| Formula | Space group | Method | K/G |
|---|---|---|---|
| Cu$_{5}$SnAs | P4/mmm, No. 123 | ML-r²SCAN | 3.3 |
| NaCa$_{9}$Co$_{7}$W$_{3}$O$_{29}$ | Cmc2$_{1}$, No. 36 | ML-r²SCAN+U | 2.1 |
| GaAu$_{8}$ | I4/mmm, No. 139 | ML-r²SCAN | 8.0 |
| Co$_{9}$Al | P4/m, No. 83 | ML-r²SCAN | 2.3 |
| CsLiN2H4S2O6 | P21 | ML-r²SCAN | 1.9 |
| Ba$_{2}$ZnS$_{2}$F$_{2}$ | P$\bar{4}$m2, No. 115 | ML-r²SCAN | 1.9 |
| Ni$_{3}$CrSe$_{2}$S$_{2}$ | Cmm2, No. 35 | ML-r²SCAN | 2.2 |
| Ta$_{5}$MoTe$_{4}$ | Cmmm, No. 65 | ML-r²SCAN+rVV10 | 1.9 |
| La6BeZn9Sb | Cmce | ML-r²SCAN | 2.1 |
| Hf$_{3}$Rh | C2/c, No. 15 | ML-r²SCAN | 3.3 |
| Rb$_{2}$BaV$_{4}$O$_{12}$ | P4/nbm, No. 125 | ML-r²SCAN | 2.0 |
| TbOs2Al2 | I4/mmm | ML-r²SCAN | 3.8 |